# Learned estimates of DFT results for possibly hypothetical materials

When the tetragonal RhGa5(001) surface in I4/mcm is calculated with ML-r2SCAN, the E_ads of OH (r2SCAN) is -0.70 eV.